Estimates for ideal, clean interfaces

| crystal | method | remark | result |
|---|---|---|---|
| Ba₂PdF₆(100) covered by SnO(001) | ML-predicted r²SCAN+rVV10 | - | work of interfacial separation 0.3 J m⁻² |
| Cu₃Au(111)/B-type pentoxide-structured Nb₂O₅(111) interface | ML-predicted r²SCAN+rVV10 | this method failed a lab check: a work of adhesion's change between two substrates | work of separation (WoS) 0.9 J m⁻² |
| Fm-3m TbAs(100) on P63/mmc PtSn(10-10) | ML-predicted r²SCAN+rVV10 | - | work of interfacial separation 1.2 J m⁻² |
| Ir(111)/olivine-structured BeAl₂O₄(100) interface | ML-predicted r²SCAN+rVV10 | this method failed a lab check: a work of adhesion's change between two substrates | work of separation (WoS) 1.5 J m⁻² |
| BaTiF₆(011̄2) covered by La₂SiO₅(101̄) | ML-predicted r²SCAN+rVV10 | - | work of interfacial separation 0.8 J m⁻² |
| GaSb(110) covered by KLaS₂(101̄4) | ML-predicted r²SCAN+rVV10 | - | work of interfacial separation 0.5 J m⁻² |
| LiPb(112̄0) covered by Al(100) | ML-predicted r²SCAN+rVV10 | - | work of interfacial separation 1.1 J m⁻² |
| Sr₂NBr(101̄4) covered by TiSi(001) | ML-predicted r²SCAN+rVV10 | this method failed a lab check: work of separation | work of interfacial separation 1 J m⁻² |
| Rb₂S(110) covered by AgCuS(010) | ML-predicted r²SCAN+rVV10 | - | work of interfacial separation 0.5 J m⁻² |
| Cu₃Al(021) covered by CoSn₂(100) | ML-predicted r²SCAN+rVV10 | - | work of interfacial separation 1.9 J m⁻² |
| Li₃Sb(100) covered by V₃Ge(110) | ML-predicted r²SCAN+rVV10 | this method failed a lab check: work of separation | work of interfacial separation 2.1 J m⁻² |
| SrSi₆N₈(100) covered by ThGe(100) | ML-predicted r²SCAN+rVV10 | this method failed a lab check: work of separation | work of interfacial separation 1.9 J m⁻² |
| SrZnO₂(101) covered by ZrN(100) | ML-predicted r²SCAN+rVV10 | this method failed a lab check: work of separation | work of interfacial separation 2 J m⁻² |
| LaAsTe(101) covered by NdGa₂(101̄2) | ML-predicted r²SCAN+rVV10 | this method failed a lab check: work of separation | work of interfacial separation 1.3 J m⁻² |
| CuAu(101) covered by Pt₃Si(110) | ML-predicted r²SCAN+rVV10 | - | work of interfacial separation 3 J m⁻² |
| BiAlO₃(112̄0) covered by trigonal La₂O₃(011̄1) | ML-predicted r²SCAN+rVV10 | - | work of interfacial separation 1.3 J m⁻² |
| Pm-3m ScAl3(100) on P6/mmm AlB2(0001) | ML-predicted r²SCAN+rVV10 | - | work of interfacial separation 3 J m⁻² |
| CaO(100) covered by SrN₂O₆(100) | ML-predicted r²SCAN+rVV10 | - | work of interfacial separation 0.4 J m⁻² |
| NbAs(001) covered by PrMg(100) | ML-predicted r²SCAN+rVV10 | - | work of interfacial separation 2.9 J m⁻² |
| Fm-3m Ir(111) on I4/mcm TiSb2(101) | ML-predicted r²SCAN+rVV10 | - | work of interfacial separation 3.4 J m⁻² |
| Im-3m V(100) on Pnma ZrGe(010) | ML-predicted r²SCAN+rVV10 | - | work of interfacial separation 3.5 J m⁻² |
| Fe(110) covered by PrPt₂(100) | ML-predicted r²SCAN+rVV10 | - | work of interfacial separation 3.6 J m⁻² |
| BaMoO₄(001) covered by FeCo(110) | ML-predicted r²SCAN+rVV10 | this method failed a lab check: work of separation | work of interfacial separation 1.2 J m⁻² |
| Ag(111)/orthorhombic perovskite-structured SrSnO₃(001) interface | ML-predicted r²SCAN+rVV10 | this method failed a lab check: a work of adhesion's change between two substrates | work of separation (WoS) 1 J m⁻² |
| F-43m ScNiBi(100) on Pm-3m BaZrO3(100) | ML-predicted r²SCAN+rVV10 | - | work of interfacial separation 1.6 J m⁻² |
| Ga₃PO₇(112̄0) covered by Hf(101̄0) | ML-predicted r²SCAN+rVV10 | this method failed a lab check: work of separation | work of interfacial separation 4.1 J m⁻² |
| Ir(110) covered by Ti₈Se₃(001) | ML-predicted r²SCAN+rVV10 | - | work of interfacial separation 5.1 J m⁻² |
| P-3m1 Ta2C(01-11) on F-43m GaAs(100) | ML-predicted r²SCAN+rVV10 | this method failed a lab check: work of separation | work of interfacial separation 2.5 J m⁻² |
| Pm-3m RuAl(100) on Pm-3m SmRh(111) | ML-predicted r²SCAN+rVV10 | - | work of interfacial separation 4.5 J m⁻² |
| Ir(001) on Sr-ended SrVO3(001) (cubic perovskite structure) | ML-predicted r²SCAN+rVV10 | this method has passed no lab check, and failed one on pairs that react | work of separation (WoS) 1.6 J m⁻² |
| Pm-3n Nb3Ge(111) on P-3m1 Ge2Sb2Te5(0001) | ML-predicted r²SCAN+rVV10 | this method failed a lab check: work of separation | work of interfacial separation 2.5 J m⁻² |
| ZrRh₃(111) covered by NbSi₂(0001) | ML-predicted r²SCAN+rVV10 | - | work of interfacial separation 5 J m⁻² |